junction between MgSe0.0625S0.9375 and Al0.875Ga0.125As0.8125P0.1875 on GaAs(001) / ML-HSE06+SOC (remark: this method failed a lab check) / valence-band edge of MgS0.9375Se0.0625 above that of Al0.875Ga0.125As0.8125P0.1875: -2.05 eV
junction between InAs and In0.25Al0.75As0.25Sb0.75 on Cd0.875Mg0.125S(001) / ML-HSE06+SOC (remark: this method failed a lab check) / valence-band edge of InAs above that of In0.25Al0.75As0.25Sb0.75: -0.33 eV
junction between In0.125Al0.875As0.6875Sb0.3125 and InP0.5625As0.4375 on InP(001) / ML-HSE06+SOC (remark: this method failed a lab check) / valence-band edge of In0.125Al0.875As0.6875Sb0.3125 above that of InAs0.4375P0.5625: 0.10 eV
junction between GaSb0.8125P0.1875 and InP0.5As0.5 on InAs(001) / ML-HSE06+SOC (remark: this method failed a lab check) / valence-band edge of GaP0.1875Sb0.8125 above that of InAs0.5P0.5: 0.65 eV